compound & functional & contact potential difference Φ(film) − Φ(substrate) [eV] \\
\hline
cubic TaN(100) grown on tetragonal Y$_2$BiO$_2$(103) & ML-r2SCAN+rVV10 & -0.72 \\
cubic Yb(100) grown on η′-Cu$_6$Sn$_5$(110) & ML-r2SCAN+rVV10 & -1.77 \\
cubic ScAs(100) grown on tetragonal BaNb$_4$O$_6$(001) & ML-r2SCAN+rVV10 & 1.22 \\
C2/m Sr2Ru3O10(100) on P63/mmc Ru(0001) & ML-r2SCAN+rVV10 & -1.14 \\
hexagonal Nd(0001) grown on tetragonal TiSb$_2$(110) & ML-r2SCAN+rVV10 & -1.47 \\
I4/mmm Mn3Ga(001) on P4/mmm MnAl(001), fit 2 & ML-r2SCAN+rVV10 & 0.23 \\
MoSi2-type TaNi$_2$(110) grown on hexagonal Cd(0001) & ML-r2SCAN+rVV10 & 0.95 \\
hexagonal TaSi$_2$(0001) grown on tetragonal YSi$_2$(103), lattice match 4 & ML-r2SCAN+rVV10 & -0.04 \\
B2 VTc(110) grown on monoclinic NbAs$_2$(20$\bar{1}$), lattice match 2 & ML-r2SCAN+rVV10 & -0.27 \\
bcc Cs(100) grown on tetragonal Pt$_3$Ge(101) & ML-r2SCAN+rVV10 & -3.36 \\
P4/mmm CuAu(001) on Pm-3m Ni3Ge(100) & ML-r2SCAN+rVV10 & -0.71 \\
rhombohedral PtTe(0001) grown on orthorhombic TiSi(001) & ML-r2SCAN+rVV10 & 0.76 \\
tetragonal Sn(110) grown on Mn$_2$B(110) [I4/mcm] & ML-r2SCAN+rVV10 & 0.00 \\
hexagonal Tm(0001) grown on monoclinic Ta$_2$Se$_3$(10$\bar{1}$) & ML-r2SCAN+rVV10 & -1.15 \\
Pmmn Cu3Sn(001) on Pmmn Cu3Al(100) & ML-r2SCAN+rVV10 & -0.34 \\
fcc Ac(100) grown on orthorhombic NiSi(011) & ML-r2SCAN+rVV10 & -2.10 \\